Q: What does ML-r2SCAN+rVV10 give for DyYGaAlO₆ (space group P1̄)?
A: The shear modulus G is 109 GPa.

Task: estimate the ML-DFT-r2SCAN result for CdSnNP (space group Cc).
Answer: shear modulus G 41 GPa

Q: What does ML-r2SCAN+rVV10 give for Y₈Sb₃BiAs₄ (space group R3̄m)?
A: The shear modulus G is 48 GPa.

Q: What does ML-DFT-r2SCAN give for Mg₄Al₅V₅Ag₄ (space group R3)?
A: The shear modulus G is 43 GPa.

Q: What does ML-DFT-r2SCAN give for Ca₂GaRhO₆ (space group P2₁/c)?
A: The shear modulus G is 80 GPa.

Task: estimate the ML-DFT-r2SCAN result for Au2Pt4Ge3Si (space group P-4m2).
Answer: shear modulus G 31 GPa

Task: estimate the ML-DFT-r2SCAN result for Ta₃RuAl₂C (space group Fd3̄m).
Answer: shear modulus G 152 GPa

Task: estimate the ML-DFT-r2SCAN result for KGe₁₂Ga₃C₆O₆ (space group P6̄2m).
Answer: shear modulus G 45 GPa

Q: What does ML-DFT-r2SCAN give for Y₁₇In₁₈B₁₈Se (space group P321)?
A: The shear modulus G is 53 GPa.

Task: estimate the ML-DFT-PBEsol result for SrCu₉Si₂ (space group I4₁/amd).
Answer: shear modulus G 49 GPa

Task: estimate the ML-DFT-r2SCAN result for Rb₂Cu₅Au₃ (space group Cmc2₁).
Answer: shear modulus G 17 GPa

Q: What does ML-DFT-r2SCAN give for Sr₃La₃FeNiIr₂Pd₂ (space group Cmcm)?
A: The shear modulus G is 22 GPa.

Task: estimate the ML-r2SCAN+rVV10 result for C₅H₃CdN₅O₂ (space group P2₁/c).
Answer: shear modulus G 9 GPa

Q: What does ML-DFT-r2SCAN give for Ni₆InAs (space group Pmm2)?
A: The shear modulus G is 58 GPa.

Q: What does ML-DFT-r2SCAN give for Sr₃Pd₄Tc₄ (space group Immm)?
A: The shear modulus G is 34 GPa.

Task: estimate the ML-r2SCAN+rVV10 result for Cu₃Ag₂ (space group Imma).
Answer: shear modulus G 41 GPa